Machine-learning estimates (not calculations):

When Hf3In3Cu3Ge2TeS15 [P-1] is calculated with ML-r²SCAN and r²SCAN+rVV10, the εs is 14.3.